Approximate values from a learned model for possibly hypothetical materials:

We ran ML-r²SCAN on Cu at infinite dilution in Sc (P6/mmm) and found that its impurity solution energy relative to its pure element is 0.1 eV.

When C17H9Cl2NO3Pb (P-1) is calculated with ML-r2SCAN+rVV10, the hole effective mass is 5 m0.

We ran ML-HSE06+SOC on an In0.3125Al0.5Ga0.1875As/In0.375Al0.625As0.4375P0.5625 heterostructure, strained to In0.25Ga0.75P (001) (remark: this method failed a lab check) and found that its VBM of In0.3125Al0.5Ga0.1875As relative to In0.375Al0.625As0.4375P0.5625 is 0.4 eV.

We ran an ML model of the study of a defect (r2SCAN+rVV10, against HSE06's band edges) on interstitial Cl in In3GaSb4 (P-43m) (remark: further charges may be stable) and found that its defect formation energy E_f (E_F at midgap, most favorable chemical potentials) is 1.9 eV.

We ran ML-r2SCANh on GdLuScH3O3 (Imm2) (remark: without LO-TO splitting) and found that its top zone-centre optical mode is 1346 1/cm.

When vanadium on the Ce site in CeHf3O8 (P-1) is calculated with ML-DD-RSH-CAM (remark: further charges may be stable), the (0/−) thermodynamic transition level above the valence band edge is 2.6 eV.

When the (0001) surface plane of Ti2NbCdB4 (P-6m2) is calculated with ML-r²SCAN, the surface formation energy is 1.5 J/m².

When CaCo2BP (I4mm) is calculated with ML-r²SCAN, the plasma energy ħω_p is 3.7 eV.

When the (130) surface of Ca3C3Cl2 (Cmcm) (from the bulk band edges) is calculated with ML-r²SCAN, the VBM depth below vacuum is 3.5 eV.

We ran ML-r²SCAN on Ag3PTe2S2 (P-1) and found that its modulus of rigidity is 11 GPa.

When non-crystalline B18Fe74Si8 is calculated with ML-r²SCAN (remark: a learned potential made the glass), the density ρ is 7.1 g/cm^3.

We ran an ML model of the study of a defect (r2SCAN, against HSE06's band edges) on P on Si's site in AgCuHgSiSe4 (I-4) (remark: further charges may be stable) and found that its defect formation energy E_f (E_F at midgap, most favorable chemical potentials) is 0.7 eV.

When AlCa (R-3m) is calculated with ML-r2SCAN+rVV10, from the Fermi surface, the ⟨ω_p⟩ is 2.9 eV.

When the Pr2Ti2O7/GaP interface is calculated with ML-r2SCAN with hybrid band edges (remark: a learned potential made the glass; this method failed a lab check; 4f levels left out), the CBM of Pr2Ti2O7 relative to GaP is 0.9 eV.

When EuCa2 (P6122) is calculated with ML-r²SCAN, the plasma energy ħω_p is 1.5 eV.

We ran ML-r2SCAN with HSE06 band edges on a Te_i center in CdFe2Te4 (I-4) (defect formation energy minimized over growth conditions) (remark: further charges may be stable) and found that its defect formation energy E^f for a mid-gap Fermi level is 1.6 eV.

We ran ML-HSE06+SOC on an In0.875Al0.125As0.0625P0.9375/In0.375Al0.625As0.875Sb0.125 heterostructure, strained to InP (001) (remark: this method failed a lab check) and found that its CBM of In0.375Al0.625As0.875Sb0.125 relative to In0.875Al0.125As0.0625P0.9375 is 0.2 eV.

When SrYRh6B4 (Pmmm) is calculated with ML-r²SCAN, the predicted energy gap is 0.0 eV.

When Mg4Co5S3O18 (C2/c) is calculated with ML-HSE, the predicted energy gap is 4.3 eV.

We ran ML-r²SCAN on amorphous Fe40Ni34B12Co14 (remark: a learned potential made the glass) and found that its density ρ is 8.1 g/cm^3.

We ran ML-HSE on the (40-41) surface of RaZn(CO3)2 (R-3) (from the bulk band edges) and found that its VBM depth below vacuum is 7.2 eV.

When La6PtP2Se3 (C2/m) is calculated with ML-r2SCAN+rVV10, the modulus of rigidity is 36 GPa.

We ran ML-r2SCAN+rVV10 on the single-layer BiOBr/Ta2Se interface and found that its unrelaxed interfacial cleavage energy is 0.3 J/m².

We ran ML-r²SCAN on Pt3La on amorphous HfSiO4 (remark: a learned potential made the glass; this method failed a lab check) and found that its effective work function (EWF) is 4.2 eV.